Surrogate-model predictions

SiC (F-43m), H migration by the vacancy mechanism, 3C, on Si's site, paired with a vacancy of Si, charge -2 by surrogate r2SCAN => migration barrier 3.99 eV
HfO2 (Pca21), interstitial Co next to interstitial N by estimated HSE06 => binding energy (positive if they attract) (Co_i(+3) + N_i(+3) → Co_i–N_i(+6)) -1.04 eV